Estimated by a model fitted to DFT

Calculations on P6/mmm TaB2(10-12) on P4/nmm LaCuOS(001) with surrogate r²SCAN+rVV10 (remark: this method failed a lab check: work of separation) yield a separation work of 2.78 J/m^2. Calculations on a NdCd(111)/YFeO$_{3}$(110) junction with surrogate r²SCAN+rVV10 (remark: this method failed a lab check: work of separation) yield a separation work of 2.6 J/m^2. With surrogate r²SCAN+rVV10, we obtain for a Cu(100)/SnS$_{2}$(0001) junction (remark: this method failed a lab check: work of separation) a separation work of 1.39 J/m^2. Calculations on P63/mmc Hf(0001) on R-3c LaAlO3(01-12) with surrogate r²SCAN+rVV10 (remark: this method failed a lab check: work of separation) yield a separation work of 2.1 J/m^2.